Surrogate-model predictions

Crystal  Theory  Remark  Result
P63/mmc MnSb(10-10) on P4/mbm Ta3B2(100)  ML-predicted r2SCAN+rVV10  -  work of separation per unit area 2.99 J/m^2
Zr2InN(0001) grown on AgAlS2(101)  ML-predicted r2SCAN+rVV10  this method failed a lab check: work of separation  work of separation per unit area 2.7 J/m^2
P-6m2 WC(11-20) on F-43m CuCl(111)A  ML-predicted r2SCAN+rVV10  this method failed a lab check: work of separation  work of separation per unit area 1.1 J/m^2
anti-CdI2-structured Nb2C(01−11)/Co(0001) interface  ML-predicted r2SCAN+rVV10  this method has passed no lab check, and failed one on pairs that react  interface separation energy 3.96 J/m^2
Pm-3m Fe4N(111) on P-31c Ti6O(0001)  ML-predicted r2SCAN+rVV10  -  work of separation per unit area 5.44 J/m^2
Sr(001) on BaWO4(101) (scheelite structure)  ML-predicted r2SCAN+rVV10  this method failed a lab check: a work of adhesion's change between two substrates  interface separation energy 0.66 J/m^2
TiB2(0001) grown on ZrSi(111)  ML-predicted r2SCAN+rVV10  -  work of separation per unit area 4.16 J/m^2
Hf2Ge(101) grown on BaS3(101)  ML-predicted r2SCAN+rVV10  this method failed a lab check: work of separation  work of separation per unit area 2.31 J/m^2
ZrTe3(001) grown on SrMg(100)  ML-predicted r2SCAN+rVV10  -  work of separation per unit area 1.55 J/m^2
Ca(111) grown on Ir(110)  ML-predicted r2SCAN+rVV10  -  work of separation per unit area 3.79 J/m^2
Fm-3m Fe3Al(100) on Pm-3m PbTiO3(110)  ML-predicted r2SCAN+rVV10  this method failed a lab check: work of separation  work of separation per unit area 2.28 J/m^2
Pt2Si(100) grown on LaPd3(100)  ML-predicted r2SCAN+rVV10  -  work of separation per unit area 3.23 J/m^2